Estimates for ideal, clean interfaces

Task: estimate the ML-r2SCAN+rVV10 result for La<sub>2</sub>O<sub>2</sub>S(0001) on LiI(100).
Answer: work of separation 0.55 J/m^2